Surrogate-model predictions

We ran surrogate r²SCAN+rVV10 on t-ZrO<sub>2</sub> (101) with a HfS<sub>2</sub> (0001) overlayer and found that its work of separation is 0.4 J/m².
We ran surrogate r²SCAN+rVV10 on P63/mmc Mg(0001) on Ibam Ba2ZnSb2(110) (remark: this method failed a lab check: work of separation) and found that its work of separation is 0.5 J/m².
We ran surrogate r²SCAN+rVV10 on SrS (100) with a PtSe<sub>2</sub> (0001) overlayer (remark: this method failed a lab check: work of separation) and found that its work of separation is 0.4 J/m².
We ran surrogate r²SCAN+rVV10 on the interface between Pd (001) and NaTaO<sub>3</sub> (010) (remark: this method failed a lab check: a work of adhesion's change between two substrates) and found that its work of separation is 0.8 J/m².
We ran surrogate r²SCAN+rVV10 on HgI<sub>2</sub> (001) with a Cu<sub>2</sub>O (110) overlayer and found that its work of separation is 0.8 J/m².
We ran surrogate r²SCAN+rVV10 on Ga(010) on Si-ended Mo5Si3(110) (W5Si3 structure) (remark: this method has passed no lab check, and failed one on pairs that react) and found that its work of separation is 2 J/m².
We ran surrogate r²SCAN+rVV10 on LiPb (01-12) with a Ni<sub>3</sub>Si (100) overlayer and found that its work of separation is 2.5 J/m².
We ran surrogate r²SCAN+rVV10 on Tb (0001) with a Nb<sub>2</sub>AlC (0001) overlayer and found that its work of separation is 3.3 J/m².
When Pt<sub>2</sub>Ge<sub>3</sub> (100) with a Fe<sub>3</sub>Al<sub>2</sub>Si<sub>4</sub> (001) overlayer is calculated with surrogate r²SCAN+rVV10, the work of separation is 3.5 J/m².
We ran surrogate r²SCAN+rVV10 on NbGa<sub>3</sub> (001) with an Ir<sub>2</sub>Si (010) overlayer and found that its work of separation is 4.3 J/m².
When NbBO<sub>4</sub> (110) with an Al (100) overlayer is calculated with surrogate r²SCAN+rVV10 (remark: this method failed a lab check: work of separation), the work of separation is 1.7 J/m².
We ran surrogate r²SCAN+rVV10 on P21/m MoTe2(001) on Fm-3m InTe(100) and found that its work of separation is 0.4 J/m².
When Ir<sub>4</sub>Si<sub>5</sub> (100) with a tetragonal MoO<sub>2</sub> (100) overlayer is calculated with surrogate r²SCAN+rVV10, the work of separation is 1.5 J/m².
When SrTl (111) with a TaNi<sub>2</sub> (110) overlayer is calculated with surrogate r²SCAN+rVV10, the work of separation is 2.2 J/m².
When Hf<sub>2</sub>N<sub>2</sub>S (01-11) with a ZnP<sub>2</sub> (001) overlayer is calculated with surrogate r²SCAN+rVV10, the work of separation is 0.6 J/m².
When K(110) on BaSO4(100) (baryte structure) is calculated with surrogate r²SCAN+rVV10 (remark: this method failed a lab check: a work of adhesion's change between two substrates), the work of separation is 0.8 J/m².
We ran surrogate r²SCAN+rVV10 on SrMg<sub>2</sub>As<sub>2</sub> (0001) with a ThS<sub>2</sub> (001) overlayer and found that its work of separation is 1.3 J/m².
We ran surrogate r²SCAN+rVV10 on Fd-3m MgAl2O4(100) on P-4m2 AlInAs2(001) [zincblende (100)] and found that its work of separation is 1.3 J/m².
We ran surrogate r²SCAN+rVV10 on P63/mmc Hf(10-10) on Im-3m Ta(110) and found that its work of separation is 4.3 J/m².
When HoTe (100) with a FeRh (100) overlayer is calculated with surrogate r²SCAN+rVV10, the work of separation is 2.5 J/m².
When TlI (111) with a Ti (10-11) overlayer is calculated with surrogate r²SCAN+rVV10 (remark: this method failed a lab check: work of separation), the work of separation is 1.5 J/m².
When ZrB<sub>2</sub> (11-20) with an Os (0001) overlayer is calculated with surrogate r²SCAN+rVV10, the work of separation is 4.7 J/m².
We ran surrogate r²SCAN+rVV10 on ZnAl<sub>2</sub>O<sub>4</sub> (100) with a LaMg (110) overlayer (remark: this method failed a lab check: work of separation) and found that its work of separation is 3 J/m².
When NaYS<sub>2</sub> (10-14) with a FeNi<sub>3</sub> (100) overlayer is calculated with surrogate r²SCAN+rVV10 (remark: this method failed a lab check: work of separation), the work of separation is 1.5 J/m².
We ran surrogate r²SCAN+rVV10 on ZrRu (110) with a SiTe<sub>2</sub> (01-11) overlayer and found that its work of separation is 2.7 J/m².
When OsAl<sub>2</sub> (001) with a Ta (110) overlayer is calculated with surrogate r²SCAN+rVV10 (remark: this method failed a lab check: work of separation), the work of separation is 3.8 J/m².
We ran surrogate r²SCAN+rVV10 on Pnma Nb2C(201) on Fm-3m NaBr(100) (remark: this method failed a lab check: work of separation) and found that its work of separation is 0.5 J/m².
We ran surrogate r²SCAN+rVV10 on Zr<sub>3</sub>Si (100) with a TbZn (100) overlayer and found that its work of separation is 2.9 J/m².
We ran surrogate r²SCAN+rVV10 on Im-3m Nb(110) on I4/mmm Ca4P2O(001) (remark: this method failed a lab check: work of separation) and found that its work of separation is 1.4 J/m².
We ran surrogate r²SCAN+rVV10 on MgSiAs<sub>2</sub> (001) with an Ag (110) overlayer (remark: this method failed a lab check: work of separation) and found that its work of separation is 1.4 J/m².
When hexagonal CdSe (11-20) with a HoN (100) overlayer is calculated with surrogate r²SCAN+rVV10, the work of separation is 0.5 J/m².
We ran surrogate r²SCAN+rVV10 on the interface between Bi (0001) and NiSi<sub>2</sub> (111) (remark: this method has passed no lab check, and failed one on pairs that react) and found that its work of separation is 0.6 J/m².